Predictions of a model fitted to DFT (not simulated directly).

Compound, Space group, Functional, Direction-averaged coefficient of linear thermal expansion (CLTE) at 300 K [ppm/K]
La2 N2 Ni2 P1, I4/mmm, ML-r2SCAN, 10.7